Approximate values: calculated results with some random noise added.

Method: approximate HSE; property: metastable transition level below conduction band (-4/-5); structure: a nearest-neighbor Oᵢ–C_Al pair in α-Al₂O₃ (remark: some electrons of C_Al–O_i(-5) may be the host's own; C_Al–O_i(-5) may not be converged); value: about 0.88 eV.
Approximate HSE | C on O's site next to Mg on Hf's site in HfO2 (Pca21) | metastable transition level below conduction band (+1/0) | about 2.14 eV
Property: metastable transition level below conduction band (+3/+2); system: N on O's site in rutile SnO2 (P42/mnm); approximate HSE value: 1.79 eV.
In this work, the metastable transition level below conduction band (+1/0) for a nearest-neighbor P_C–As_Si pair in 4H-CSi (remark: As_Si–P_C(0) can rearrange into a lower defect) at the approximate HSE level is 1.0 eV.
Note on a nearest-neighbor Si_Al–Ge_Al pair in wurtzite AlN (P6₃mc): metastable transition level below conduction band (+1/0) with approximate HSE is 2.0 eV.
For reference, the approximate HSE metastable transition level below conduction band (+1/0) for a nearest-neighbor Sc_Zr–C_O pair in baddeleyite (O₂Zr) is 1.9 eV.
For reference, the approximate HSE metastable transition level below conduction band (+7/+6) for F on O's site next to N on O's site in anatase TiO2 (I41/amd) (remark: F_O–N_O(+6) has rearranged away from the named sites; F_O–N_O(+6) may not be converged) is 2.44 eV.
